1L-Bi2Te3 on a HfSiS electrode was studied in ML-r2SCAN+rVV10, where its rigid work of separation equals 0.30 J/m².
Within ML-r2SCAN+rVV10, 1L-h-BN on a Sb(01-12) electrode is found to have a rigid work of separation of 0.29 J/m².
1L-MoSSe (Se side down) on a Rh(111) electrode was studied in ML-r2SCAN+rVV10, where its rigid work of separation equals 1.40 J/m².
1L-SnO on a Co(10-10) electrode was studied in ML-r2SCAN+rVV10, where its rigid work of separation equals 1.62 J/m².
monolayer WSi2N4 on Nb2CS2 was studied in ML-r2SCAN+rVV10, where its rigid work of separation equals 0.34 J/m².
monolayer MoSSe (Se side down) on Pb(100) was studied in ML-r2SCAN+rVV10, where its rigid work of separation equals 0.38 J/m².
1L-InSe on a Rh(100) electrode was studied in ML-r2SCAN+rVV10, where its rigid work of separation equals 1.89 J/m².
Within ML-r2SCAN+rVV10, 1L-GaSe on an Ag(100) electrode is found to have a rigid work of separation of 0.52 J/m².
1L-BiOBr on an In(001) electrode was studied in ML-r2SCAN+rVV10, where its rigid work of separation equals 0.29 J/m².
1L-BiOI on a ZrC(100) electrode was studied in ML-r2SCAN+rVV10, where its rigid work of separation equals 0.38 J/m².
monolayer WSSe (Se side down) on HfSiS was studied in ML-r2SCAN+rVV10, where its rigid work of separation equals 0.30 J/m².
Within ML-r2SCAN+rVV10, monolayer PdSe2 on Rh(110) is found to have a rigid work of separation of 3.03 J/m².
1L-MoSe2 on a Cd(0001) electrode was studied in ML-r2SCAN+rVV10, where its rigid work of separation equals 0.47 J/m².
1L-SnSe on an Y(0001) electrode was studied in ML-r2SCAN+rVV10, where its rigid work of separation equals 3.91 J/m².
Within ML-r2SCAN+rVV10, 1L-WSSe (Se side down) on a Ru(11-20) electrode is found to have a rigid work of separation of 1.43 J/m².
1L-MoSSe (Se side down) on a Ti3C2Cl2 electrode was studied in ML-r2SCAN+rVV10, where its rigid work of separation equals 0.29 J/m².
Within ML-r2SCAN+rVV10, 1L-phosphorene on a Re(0001) electrode is found to have a rigid work of separation of 3.81 J/m².
Within ML-r2SCAN+rVV10, 1L-InSe on a Ti2CCl2 electrode is found to have a rigid work of separation of 0.22 J/m².
1L-α-In2Se3 (tetrahedral In down) on a HfN(100) electrode was studied in ML-r2SCAN+rVV10, where its rigid work of separation equals 2.12 J/m².
1L-BiOBr on a Pt(110) electrode was studied in ML-r2SCAN+rVV10, where its rigid work of separation equals 0.72 J/m².
Within ML-r2SCAN+rVV10, 1L-PtSe2 on a NbC(100) electrode is found to have a rigid work of separation of 1.00 J/m².
Within ML-r2SCAN+rVV10, 1L-PtSe2 on a RhTe2 electrode is found to have a rigid work of separation of 0.38 J/m².
monolayer SnS2 on Tl(10-10) was studied in ML-r2SCAN+rVV10, where its rigid work of separation equals 0.54 J/m².
1L-PtSe2 on a Rh(111) electrode was studied in ML-r2SCAN+rVV10, where its rigid work of separation equals 1.84 J/m².